CsAuPSeS2 (No. 12) by ML-GW (G₀W₀@r²SCAN) -> estimated E_g 3.04 eV
C8H12CuN4O6V2 (No. 14) by ML-DFT-HSE06 -> estimated E_g 3.61 eV
Dy4H4Br7Cl (No. 194) by ML-DFT-HSE06 (remark: 4f levels left out) -> estimated E_g 4.38 eV
Y26Tm3Al3O48 (No. 2) by ML-DFT-HSE06 (remark: 4f levels left out) -> estimated E_g 5.67 eV
KSnH3 (Pnma) by ML-DFT-HSE06 -> estimated E_g 2.58 eV
RbSnVCl6 (No. 149) by ML-DFT-HSE06 -> estimated E_g 1.55 eV
NiZrBr6 (P-31m) by ML-DFT-HSE06 -> estimated E_g 3.36 eV
C2H9N4O4P (No. 1) by ML-DFT-HSE06 -> estimated E_g 6.33 eV
Ca4Ta6O19 (No. 197) by ML-DFT-HSE06 -> estimated E_g 4.17 eV
ArSe2 (P21) by ML-DFT-HSE06 -> estimated E_g 2.25 eV
Na5Os3O12 (No. 157) by ML-DFT-HSE06 -> estimated E_g 0.11 eV
Sc2Hf2C3Cl2 (No. 164) by ML-DFT-HSE06 -> estimated E_g 0.23 eV
HfPPo (No. 12) by ML-DFT-HSE06 -> estimated E_g 0.00 eV
MnInTiTe3 (No. 11) by ML-GW (G₀W₀@r²SCAN) -> estimated E_g 0.63 eV
Sn2SeI2 (No. 198) by ML-DFT-HSE06 -> estimated E_g 2.13 eV
Sc3Mg4Pd4 (No. 71) by ML-DFT-HSE06 -> estimated E_g 0.00 eV